Estimates, from a fitted model

For each compound: ML-estimated c lattice parameter [Å]; ML-estimated linear thermal expansion coefficient [10⁻⁶/K]; ML-estimated thermal conductivity k [W/(m K)]; ML-estimated bulk modulus [GPa]
B₂Mo₀.₀₇W₀.₉₃ [P6₃/mmc, No. 194] = 15.0 4.4 49 339
intermetallic Hf₂Cd [I4/mmm, No. 139] = 11.2 9.8 23 102
intermetallic SrAlIn₂Fe [I4/mmm, No. 139] = 8.5 16.7 4.8 59
YbGe₄S₁₂ [I4₁/a, No. 88] = 12.2 11.3 1.8 23.2
Mg4Tb2Ge2Fe [I4/mmm] = 7.3 14.8 2.9 66
Nb4ReSi3 [I4/mcm] = 5.5 8.0 17 211
Rb₂ErTe₄Cu₂ [P4₂/mcm, No. 132] = 14.7 24.6 0.9 24.5
barium indium oxide Ba₃In₄O₉ [R-3, No. 148] = 18.5 10.6 2.9 112
PtCl₄Pd [I4/mcm, No. 140] = 8.7 19.8 4.0 20.0
Sr₅Sb₃O₁₆ [P6₃cm, No. 185] = 9.3 14.2 2.1 98
iron palladium fluoride FePdF₆ [R-3, No. 148] = 14.0 19.7 3.2 24.6
Ni₂LaSi₂C [I4/mmm, No. 139] = 9.5 10.7 21 141
K2NaMn3V2O11 [P63/m] = 7.5 15.6 1.9 58
AuCeGe₂Mn₄ [R-3m, No. 166] = 10.0 15.5 4.1 89
strontium cobalt tantalum oxide Sr₂Co₀.₁Ta₀.₉O₄ [I4/mmm, No. 139] = 15.3 10.6 2.1 129
lanthanum chromium oxide LaCrO₄ [I4₁/amd, No. 141] = 7.2 7.7 3.3 112